Machine-learning estimates, not calculations

Compound	Space group	Case	Theory	Remark	Result
monoclinic HfO2	-	Si on the Hf sublattice next to the Be-on-Hf substitution	ML-HSE06	-	equilibrium binding energy at mid-gap 0.83 eV
zinc-blende GaAs	F-43m	As at a site normally held by Ga directly beside one Ge atom in place of a host Ga atom	ML-estimated HSE06	shallow levels aren't counted	+2/+1 level, VBM-referenced 0.52 eV